BaNdScZrO6 (R3) was studied in ML-DFT (r2SCAN) (remark: without LO-TO splitting), where its highest zone-center phonon equals 738 cm-1.